Surrogate-model predictions for known or invented materials:

ML-r2SCAN+rVV10 run on amorphous B72K15Si13 oxide (remark: a learned potential made the glass) finished: formation energy = -2.6 eV/atom
ML-r2SCAN+rVV10 run on a-Hf₀.₇₃B₀.₂₇O₀.₉₅N₀.₆₁ (remark: a learned potential made the glass) finished: formation energy = -2.6 eV/atom
ML-r2SCAN+rVV10 run on a-Al₀.₆₃Lu₀.₃₇O₀.₉₃N₀.₃₈ (remark: a learned potential made the glass) finished: formation energy = -2.8 eV/atom
ML-r2SCAN+rVV10 run on a-Sn₀.₈₃Si₀.₁₇O₂ (remark: a learned potential made the glass) finished: formation energy = -1.9 eV/atom